Values estimated by a neural network for known or invented materials (not first-principles results)

ML-r2SCAN+rVV10 gives ordered ZnSiSb0.5As1.5 in P-31m, No. 162 (temperature: 300 K) a lattice thermal conductivity without isotope scattering of 5 W m-1 K-1.
ML-r²SCAN predicts that BaAl4P2O12 in I4/m (at 300 K) has a lattice thermal conductivity without isotope scattering of 11 W m-1 K-1.